# Learned estimates of DFT results for known or invented materials

## Ge3Pt2Sc3Si13Sr3 [P-6m2], Ge_Si–Si_Ge double antisite, charge: 0
ML-DFT-r2SCAN results
energy to exchange two nearby atoms: -0.24 eV

## BaS4Zn3 [I-42m], Ba_Zn–Zn_Ba double antisite, charge: 0
ML-r2SCAN+rVV10 results
energy to exchange two nearby atoms: 2.52 eV

## Ir4Mg5Pt2Sr4 [C2/c], Mg_Pt–Pt_Mg double antisite, charge: 0
ML-DFT-r2SCAN results
energy to exchange two nearby atoms: 1.28 eV

## SnTm2O10P2 [P21/c, #14], one tin and one thulium atom with their lattice sites swapped, charge: 0
ML-r2SCAN+U results
energy to exchange two nearby atoms: 1.87 eV

## MoHgS3 [R-3], Mo and Hg on each other's sites, charge: 0
ML-r2SCAN+rVV10 results
energy to exchange two nearby atoms: 3.16 eV

## Cd2TeO5 [C2/c], O and Te on each other's sites, charge: 0
ML-DFT-r2SCAN results
energy to exchange two nearby atoms: 9.15 eV

## zinc-blende PSc, Sc_P–P_Sc double antisite, charge: 0
ML-DFT-r2SCAN results
energy to exchange two nearby atoms: 5.48 eV

## NbSn3Y5 [P63/mcm], Sn_Nb–Nb_Sn double antisite, charge: 0
ML-DFT-r2SCAN results
energy to exchange two nearby atoms: 1.49 eV

## In2O4Sr [Pnma], Sr_In–In_Sr double antisite, charge: 0
ML-DFT-r2SCAN results
energy to exchange two nearby atoms: 1.78 eV

## Ba2MgPuS5 [Cmc21], Pu_Mg–Mg_Pu double antisite, charge: 0
ML-r2SCAN+rVV10 results
energy to exchange two nearby atoms: 1.00 eV

## Ag3In2O4 [R-3m], Ag_In–In_Ag double antisite, charge: 0
ML-DFT-r2SCAN results
energy to exchange two nearby atoms: 1.96 eV

## CeHf2N4 [Cmcm], Ce_Hf–Hf_Ce double antisite, charge: 0
ML-r2SCAN+rVV10 results
energy to exchange two nearby atoms: 0.50 eV

## Ga4V2Zr [I4/mmm], paired V-on-Zr and Zr-on-V antisites, charge: 0
ML-DFT-r2SCAN results
energy to exchange two nearby atoms: 1.95 eV

## AgP3Sn2 [P42/mcm], Ag_Sn–Sn_Ag double antisite, charge: 0
ML-DFT-r2SCAN results
energy to exchange two nearby atoms: 1.13 eV

## InSr2Zn [Fm-3m], Zn_In–In_Zn double antisite, charge: 0
ML-DFT-r2SCAN results
energy to exchange two nearby atoms: 0.18 eV

## Ru2Co3 [P4332], Co and Ru on each other's sites, charge: 0
ML-DFT-r2SCAN results
energy to exchange two nearby atoms: -0.08 eV

## SrNi5P3 [Cmmm], Sr and Ni on each other's sites, charge: 0
ML-DFT-r2SCAN results
energy to exchange two nearby atoms: 4.85 eV

## Pd3S2 [Cmcm], Pd_S–S_Pd double antisite, charge: 0
ML-DFT-r2SCAN results
energy to exchange two nearby atoms: 2.40 eV

## Ge4S3Se [R3m], Ge_S–S_Ge double antisite, charge: 0
ML-r2SCAN+rVV10 results
energy to exchange two nearby atoms: 1.72 eV

## GaVO4 [P3121], Ga and V on each other's sites, charge: 0
ML-DFT-r2SCAN results
energy to exchange two nearby atoms: 2.20 eV

## O6SiSn2 [C2/c], Sn_Si–Si_Sn double antisite, charge: 0
ML-DFT-r2SCAN results
energy to exchange two nearby atoms: 2.34 eV

## BeNbO4Rb [Pna21], Nb_Rb–Rb_Nb double antisite, charge: 0
ML-DFT-r2SCAN results
energy to exchange two nearby atoms: 5.93 eV

## HfPtSn [Pnma], Pt and Sn on each other's sites, charge: 0
ML-DFT-r2SCAN results
energy to exchange two nearby atoms: 2.30 eV

## In8TaTi7 [Fm-3m], Ta_Ti–Ti_Ta double antisite, charge: 0
ML-DFT-r2SCAN results
energy to exchange two nearby atoms: 0.11 eV